Surrogate-model predictions

[ML-predicted r2SCAN+rVV10] P63/mmc Ti(10-10) on Fm-3m PaAs(100): work of interfacial separation = 3.1 J m⁻²
[ML-predicted r2SCAN+rVV10] Pnnm PtGe2(010)/F-43m GaAs(110) junction (remark: this method failed a lab check: work of separation): work of interfacial separation = 1.46 J m⁻²
[ML-predicted r2SCAN+rVV10] Pm-3m Ba3SnO(100)/P-3m1 Nd2O2Se(01-11) junction (remark: this method failed a lab check: work of separation): work of interfacial separation = 0.98 J m⁻²
[ML-predicted r2SCAN+rVV10] R-3m HgIn(01-12)/Pnma PbCl2(001) junction (remark: this method failed a lab check: work of separation): work of interfacial separation = 0.34 J m⁻²
[ML-predicted r2SCAN+rVV10] P63/mmc Cr2AlC(0001) on P3112 V6C5(0001): work of interfacial separation = 6.36 J m⁻²
[ML-predicted r2SCAN+rVV10] Fd-3m ZnGa2O4(111) on P63/mmc K3P(10-10): work of interfacial separation = 2.32 J m⁻²
[ML-predicted r2SCAN+rVV10] P6_3/mcm Ti5Si3(10-10)/Im-3m Cr(110) junction: work of interfacial separation = 4.16 J m⁻²
[ML-predicted r2SCAN+rVV10] Pm-3m ScPd3(111)/C2/m NbAs2(001) junction: work of interfacial separation = 3.09 J m⁻²
[ML-predicted r2SCAN+rVV10] Fd-3m LiGa(111)/P6_3/mmc Ru(0001) junction: work of interfacial separation = 2.64 J m⁻²
[ML-predicted r2SCAN+rVV10] Sc(0001) on N-ended Ti3AlN(001) (antiperovskite structure) (remark: this method has passed no lab check, and failed one on pairs that react): work of separation (WoS) = 3.11 J m⁻²
[ML-predicted r2SCAN+rVV10] Fm-3m LuN(100)/P2/c MgWO4(110) junction: work of interfacial separation = 1.01 J m⁻²
[ML-predicted r2SCAN+rVV10] P6/mmm NbB2(10-11)/P6_3/mmc Nb2GaC(0001) junction: work of interfacial separation = 4.63 J m⁻²